According to ML-r2SCAN meta-GGA, Sc$_3$Ru$_2$Ga$_4$ (C2/m, no. 12) has a bulk modulus of 114 GPa.

According to ML-r2SCAN+U, CoFeGe₂As₂O₁₂ (#11) has a bulk modulus of 200 GPa.